Within ML-HSE06 + spin-orbit coupling, an InP$_{1-x}$Sb$_{x}$ (x = 0.125)/Si$_{1-x}$Ge$_{x}$ (x = 0.1875) heterostructure on a (001) Ge$_{0.9}$Sn$_{0.1}$ substrate (remark: this method failed a lab check) is found to have a hole barrier from the first layer into the second layer of -0.07 eV.
Within ML-r2SCAN+U, SrLaMo2O6 (I-42m) is found to have an estimated electronic band gap of 0.99 eV.
Within ML-HSE06 + spin-orbit coupling, an In$_{0.375}$Al$_{0.625}$P$_{0.9375}$Sb$_{0.0625}$/In$_{0.0625}$Al$_{0.5625}$Ga$_{0.375}$As heterostructure on a (001) InP substrate (remark: this method failed a lab check) is found to have a hole barrier from the first layer into the second layer of -0.23 eV.
a GaAs$_{1-x}$P$_{x}$ (x = 0.875)/AlAs heterostructure on a (001) InP substrate was studied in ML-HSE06 + spin-orbit coupling (remark: this method failed a lab check), where its hole barrier from the first layer into the second layer equals 0.40 eV.